# A fitted model's guesses for possibly hypothetical materials (not first-principles results)

Formula	Symmetry	Case	Method	Remark	Result
delta-Gd2Si2O7	Pnma, #62	(2 1 0)-oriented surface, from the bulk band edges	ML-r²SCAN	-	IP 7.51 eV
BiAlTeO6	P-31c, #163	tellurium diffusing interstitially, ion charge: 1, path: the easiest	ML-HSE06 on a learned potential's paths	-	E_mig 1.31 eV
Sr2BiTaO6	C2/m, #12	neutral vacancy on the strontium sublattice (V_{Sr}), Sr-rich	ML-r²SCAN	-	energy of formation 6.69 eV
TiV2Al	F-43m, #216	-	ML-r²SCAN	-	estimated band gap 0.00 eV
amorphous Ge55Ga35Se10	-	-	ML-r²SCAN+D3	a learned potential made the glass	estimated band gap Eg excluding band-tail states 1.49 eV
Pb8Hg4CdZn3S16	I-4m2	(116) surface	ML-r²SCAN	-	specific surface energy 0.33 J/m2
Cs2Pr7Fe7N4O24	P-1, #2	(1 0 0)-oriented surface, from the bulk band edges	ML-r²SCAN	4f levels left out	IP 3.19 eV
Pd3Se4	C2/m, #12	(0 1 1)-oriented surface	ML-DFT-LDA	-	E_vac − EF 5.45 eV
TiPt3 on a BP(001) substrate	-	-	ML-r²SCAN with HSE06 band edges	this method failed a lab check	φBn 1.23 eV
AgZrB4	Immm, #71	(1 1 0)-oriented surface	ML-r²SCAN	-	E_vac − EF 4.28 eV
C4H9Br2NO2Pb2	P-1, #2	-	ML-r²SCAN	-	κL (avg., isotopically pure, 300 K, r2SCAN-BTE) 0.79 W m-1 K-1
GeSb8Te	R3m	-	ML-HSE	-	estimated band gap 0.00 eV